Within ML-HSE06, KAl2TaO6 [I41/a] is found to have an estimated E_gap of 6.1 eV.
Within ML-HSE06, KGdOF2 [C2/m] is found to have an estimated E_gap of 5.7 eV.
Os3Al2Ge3 [P-4n2] was studied in ML-evGW0, where its estimated E_gap equals 1.1 eV.
Within ML-GW (G0W0 from r²SCAN), KO6SbTi2 [P-3] is found to have an estimated E_gap of 4.8 eV.
Within ML-HSE06, ReTcH2F12 [Cmcm] is found to have an estimated E_gap of 2.8 eV.
Within ML-HSE06, FHfKS2 [P-3m1] is found to have an estimated E_gap of 2.6 eV.
trifluorophosphine (PF3) [Ama2] was studied in ML-evGW0, where its estimated E_gap equals 9.8 eV.
Within ML-HSE06, Rb2K2OBr2 [I4/mmm] is found to have an estimated E_gap of 2.2 eV.